Machine-learning estimates for possibly hypothetical materials (not first-principles results).

Calculations on the (100) facet of tungsten oxide (W3O8) (No. 65) with ML-r²SCAN yield a workfunction of 5.11 eV.